Machine-learning estimates.

According to ML-DFT-r2SCAN, Ru6Ta5Hf [Immm] has an Im ε_inter at ħω = 0.5 eV of 72.
At the ML-DFT-r2SCAN level, NiGe2O5 [Pmma] shows an energy change from FM to the most stable non-FM ordering of -12 meV per magnetic atom.
According to ML-r2SCAN shifted to the HSE06 gap, Al7ScN8 [Cm] has a n(589 nm) of 2.12.
At the ML-DFT-r2SCAN level, HfNbIn3Ag2 [R-3m] shows a speed of sound (transverse waves) of 2.17 km/s.
According to ML-r2SCAN + SOC, C4H4Pb2P2O6 [P-42m] has a r²SCAN energy gap with spin-orbit interaction of 3.39 eV.
At the ML-DFT-r2SCAN level, VSn2 [P6222] shows a C_abs/V of a small sphere in water (400–700 nm) of 9.5 μm²/μm³.
At the ML-DFT-r2SCAN level, Sc2PtAuSb2 [P3m1] shows a Debye velocity of 2.24 km/s.
According to ML-DFT-r2SCAN, AgPt2NiSc4 [R-3m] has a Drude plasma energy (maximum over directions) of 5.04 eV.